Estimates, from a fitted model

Columns: ML-estimated electron effective mass [m₀]; ML-estimated highest phonon frequency [cm⁻¹]; ML-estimated volume per atom [Å³/atom]; ML-estimated high-frequency dielectric constant
ordered K₁.₇₅Na₀.₂₅WO₄, 0.9 948 17.8 2.68
Cl₁₂Se₂Te [Fdd2], 2.2 398 29 4.10
AsBa₂NO₃, 0.8 1017 17.5 3.68
Bi₀.₂₄Sb₁.₇₆Te₃, 0.12 161 32 47.0
Al₅S₁₂Sm₃, 0.8 477 21 5.8
ordered SiSe₀.₅S₁.₅ [P3̄m1], 0.79 599 26 4.44
Zn₀.₈₉Cd₀.₁₁Se [F4̄3m], 0.14 223 23 6.0
AlFeO₄Zn, 4.1 732 10.1 3.93
BiSeCl, 0.38 227 27 8.6
In0.9Ga0.1N, 0.067 631 15.0 6.7